non-crystalline Te61As24Ga15
functional: ML-r2SCAN+D3
remark: a learned potential made the glass
predicted band gap (tail states excluded): 1.01 eV

K24ScNi9H36Cl9 [Pbcn, orthorhombic]
functional: ML-r²SCAN
ΔEf: -0.67 eV atom⁻¹

Sr2CuO2(BO3) [P2_1, monoclinic]
functional: ML-r²SCAN
predicted bandgap energy: 0.65 eV

Pnma Sr2Ge(001) on P63/mmc WSe2(0001)
functional: ML-r2SCAN+rVV10 with HSE06 band edges
band offset VBM(film) − VBM(substrate): 1.05 eV

Sr5Ga2F16 [P2_13, cubic]
functional: ML-r2SCAN+rVV10
G: 30.9 GPa

Ba5Sn4 [Cmce, orthorhombic], (100) face
functional: ML-r²SCAN
work function Φ: 3.25 eV

NaTaSiO5 [C2/c, monoclinic]
functional: ML-r²SCAN
high-frequency dielectric constant: 3.48

gallium(III) selenide [P6_1, hexagonal], neutral Se monovacancy (V_Se), Se-rich regime
functional: ML-HSE
formation energy: 1.94 eV

BaCa2N2 [P-3m1, trigonal]
functional: ML-r²SCAN
G: 30.7 GPa

Pd2Ta5Mo2N6 [P3m1, trigonal]
functional: ML-r2SCAN+rVV10
ΔEf: -0.98 eV atom⁻¹

YNiO2 [R-3m, rhombohedral], substitutional N impurity at the O site (N_O)
functional: ML-r2SCAN with HSE06 band edges
remark: further charges may be stable
(0/-) CTL above the VBM: 1.21 eV

NiAl(110)–Y2Si2O7(110) (thortveitite type) interface
functional: ML-r2SCAN+rVV10 with HSE06 band edges
Ec − EF at the interface: 2.29 eV

Ba3CdNb2O9 [P-3m1], (0001) surface
functional: ML-r²SCAN
surface formation energy: 1.09 J/m^2

non-crystalline La2O3-Al2O3-Ta2O5 (40 mol% Al2O3 and 12 mol% Ta2O5, balance La2O3)
functional: ML-r²SCAN
remark: a learned potential made the glass
formation energy per atom: -3.40 eV atom⁻¹

cubic ScPd3(110) on rhombohedral CdCl2(0001)
functional: ML-r2SCAN+rVV10 with HSE06 band edges
remark: this method failed a lab check
Ec − EF at the interface: 0.33 eV

Li2AgAs [P63/mmc], (0001) surface
functional: ML-r²SCAN
surface formation energy: 0.41 J/m^2